Estimates from a network trained on simulations.

| Formula | Functional | φ_Bn [eV] |
|---|---|---|
| Zn(0001)–Sc2Si2O7(111) interface | ML-r2SCAN+rVV10 with HSE06 band edges | 2.00 |
| CuAu(101)–ZnO(11−20) interface | ML-r2SCAN+rVV10 with HSE06 band edges | 0.38 |
| Na(110) on CeO2(111) (fluorite structure) | ML-r2SCAN+rVV10 with HSE06 band edges | 0.66 |
| Cu(001)–AlF3(10−10) interface | ML-r2SCAN+rVV10 with HSE06 band edges | 2.31 |
| NiAl(110)–KCl(001) interface | ML-r2SCAN+rVV10 with HSE06 band edges | 3.65 |
| Ir(001)–BaO(001) interface | ML-r2SCAN+rVV10 with HSE06 band edges | 1.61 |
| Ba(110)–MgO(110) interface | ML-r2SCAN+rVV10 with HSE06 band edges | 2.16 |
| Li(110)–WO3(−101) interface | ML-r2SCAN+rVV10 with HSE06 band edges | -0.09 |